Within ML-r2SCAN, a-Ta-Si-Al-O (cation ratio Ta:Si:Al = 50:46:4) (remark: a learned potential made the glass) is found to have a formation energy of -2.94 eV/atom. the Rh(110)–monolayer GeS interface was studied in ML-r2SCAN+rVV10 with HSE06 band edges (remark: this method failed a lab check), where its electron barrier equals 0.98 eV. a-Zn-Si-O (cation ratio Zn:Si = 55:45) was studied in ML-r2SCAN+rVV10 (remark: a learned potential made the glass), where its formation energy equals -2.34 eV/atom. Co1 Re1 V2 (Fm-3m, no. 225) was studied in ML-r2SCAN, where its predicted band gap equals 0.00 eV. amorphous Si41Ta41Sc18 oxynitride with 30% N was studied in ML-r2SCAN (remark: a learned potential made the glass), where its formation energy equals -2.41 eV/atom. The (11-1) surface of Li2PuIn2Ag5O10 (C2/c) was studied in ML-r2SCAN, where its surface energy equals 0.69 J/m2. Within ML-r2SCAN, Ag1 Au3 Ba2 In4 (P-4m2, no. 115) is found to have a plasma frequency of 4.33 eV. The (10-2) facet of BiSbO4 (bismuth antimonate) (P2_1/c, no. 14) was studied in ML-r2SCAN, where its ionization energy equals 6.53 eV. the Cr(100)–monolayer PdS2 interface was studied in ML-r2SCAN+rVV10 with HSE06 band edges (remark: this method failed a lab check), where its electron barrier equals 1.39 eV. Ba1 S4 Y2 (Pnma, no. 62) was studied in ML-r2SCAN, where its mean linear thermal expansion at 300 K equals 10.9 ppm/K. Zr2Si3 (Fmmm) was studied in ML-r2SCAN, where its formation energy equals -0.73 eV/atom. Hf5 N8 Th1 (P4_332, no. 212) (temperature: 300) was studied in ML-r2SCAN, where its mean lattice thermal conductivity with one isotope of each element at 300 K by the Boltzmann equation in r2SCAN equals 6.2 W/(m K). Within ML-r2SCAN+rVV10, a-Sn-Ga-Ge-O (cation ratio Sn:Ga:Ge = 51:39:10) (remark: a learned potential made the glass) is found to have a formation energy of -1.82 eV/atom. Within ML-r2SCAN with HSE06 band edges, Mn on Ca's site in Ca2TiSnSi2O10 (P-1) (remark: further charges may be stable) is found to have a transition level above valence band (0/-1) of 4.49 eV. Within ML-r2SCAN with HSE06 band edges, c-BN(001) with a HfSn overlayer (remark: this method failed a lab check) is found to have an electron barrier of 3.09 eV. One silver and one strontium atom with their lattice sites swapped in Ag1 Bi1 O6 Sr3 (R-3c, no. 167) (charge: 0) was studied in ML-r2SCAN, where its energy to exchange two nearby atoms equals 1.87 eV.